Estimated by a model fitted to DFT

beta-Ga2O3, gallium–oxygen defect pair (Ga_i–O_i); ML-estimated HSE06; pair binding energy (isolated defects minus complex) for neutral pair from neutral constituents: 4.15 eV
zinc-blende InP (F-43m), W on In's site next to interstitial K; ML-estimated HSE06; pair binding energy (isolated defects minus complex) for neutral pair from neutral constituents: 0.27 eV
diamond cubic Si (Fd-3m), Ga on Si's site next to Pd on Si's site; ML-predicted HSE06; pair binding energy (isolated defects minus complex) for neutral pair from neutral constituents: 1.16 eV
ZrSiO4 (#141), gallium–niobium defect pair (Ga_Zr–Nb_Si); ML-estimated HSE06 (remark: shallow levels aren't counted); (+1/0) level's depth below the conduction band minimum: 6.08 eV